Note: every value here is a machine-learned estimate of the named method's result; none was calculated or measured. Some random noise has been added.

The entry for the C-on-Ge substitution located at the Ge(111)/Bi (arsenic type) boundary (remark: an idealized interface) records the ML-estimated r2SCAN segregation energy per atom (most stable interface position minus a position inside the semiconductor) as about 0.0 eV.
The table lists the ML-estimated r2SCAN interfacial dopant segregation energy for the Ti3Pt5/Si(111) interface with interstitial S (remark: an idealized interface) as about -1.69 eV.
For a system consisting of Ta at an interstitial site at the plane of contact between V2Ga5 and SiGe(001) (remark: an idealized interface), the ML-estimated r2SCAN segregation energy per dopant atom is -1.9 eV.
As for one F atom in an interstitial position at the interface that Si(001) forms with Y5Sn3 (remark: an idealized interface), the segregation energy per dopant atom with ML-estimated r2SCAN comes out at about -2.8 eV.
For a system consisting of the W interstitial sitting between the NiSb (NiAs type) film and the Si(001) surface (remark: an idealized interface), the ML-estimated r2SCAN minimum segregation energy (interface minus semiconductor interior, at the most favourable site) is about -2.8 eV.
With ML-estimated r2SCAN, the dopant segregation energy for a single Si atom replacing Ge at the interface that Ge(110) forms with V3Ge (remark: an idealized interface) is about -0.5 eV.
The ML-estimated r2SCAN value of the dopant segregation energy (best interface site relative to the semiconductor interior, negative if the interface is preferred) for a substitutional N atom in the interfacial region of Be/Ge(110) (remark: an idealized interface) is -2.6 eV.
For interstitial N at the junction of ScPt3 and Si(001) (remark: an idealized interface), the dopant segregation energy (positive if the dopant prefers the semiconductor interior to every interface site) expected from ML-estimated r2SCAN is -2.2 eV.
Our ML-estimated r2SCAN estimate of the segregation energy per dopant atom for Ag at an interstitial site at the interface between ZrGe and Si(001) (remark: an idealized interface) is -3.2 eV.
ML-estimated r2SCAN | the Sc_i defect sitting between the ZrGe2 (C49) film and the Ge(110) surface (remark: an idealized interface) | solute segregation energy (energy with the dopant at its preferred interface site less that with it in the semiconductor) | -1.9 eV
[ML-estimated r2SCAN] The interface segregation energy for substitutional Mg at the plane of contact between Ta5Si3 and Ge(001) (remark: an idealized interface) is -2.4 eV.
The table lists the ML-estimated r2SCAN dopant segregation energy (best interface site relative to the semiconductor interior, negative if the interface is preferred) for Zr5Si3 (Mn5Si3 type) on Si(111) with an interstitial Nb atom at the interface (remark: an idealized interface) as about -2.88 eV.
Using ML-estimated r2SCAN, we find that the dopant segregation energy (positive if the dopant prefers the semiconductor interior to every interface site) for Pt at an interstitial site in the interfacial region of MoN/Si(001) (remark: an idealized interface) is -0.83 eV.
At the ML-estimated r2SCAN level, the segregation energy for Sc on Ge(110) with C substituting for Ge at the interface (remark: an idealized interface) is -2.08 eV.
Modelling an interstitial N atom at the junction of Mo and Si(110) (remark: an idealized interface) with ML-estimated r2SCAN, one finds that the minimum segregation energy (interface minus semiconductor interior, at the most favourable site) is -1.79 eV.
The segregation energy per dopant atom for Be substituting for Ge where Ca5Si3 meets Ge(111) (remark: an idealized interface), according to ML-estimated r2SCAN, is -0.52 eV.
This section concerns a single F interstitial placed at the PdSi (MnP type)-on-SiGe(110) interface (remark: an idealized interface), whose minimum segregation energy (interface minus semiconductor interior, at the most favourable site) in ML-estimated r2SCAN is -1.4 eV.
Going by ML-estimated r2SCAN, the energy of segregation (dopant at the optimal interface site minus dopant in the semiconductor) for the RhSn/Si(111) interface with one Fe atom in an interstitial position (remark: an idealized interface) should be about -3.0 eV.
